A fitted model's guesses (not simulated directly):

Crystal & Space group & Method & Longitudinal sound velocity vL [km s⁻¹] \\
\hline
CaPMoO6 & Cc & ML-r2SCAN+U & 6.46 \\
Li4MgFe2H10 & P4/mmm & ML-r²SCAN & 7.27 \\
Zr2NiNaF11 & P-1 & ML-r²SCAN & 4.32 \\
IrRh5Sc2 & Pbam & ML-r²SCAN & 5.59 \\